- amorphous Te-Sb-Ga (39 at.% Sb and 19 at.% Ga, balance Te): ML-r2SCAN+rVV10 (remark: a learned potential made the glass) density 5.74 g/cm³
- La2O3 [Ia-3]: ML-r2SCAN electronic permittivity by r2SCAN 4.00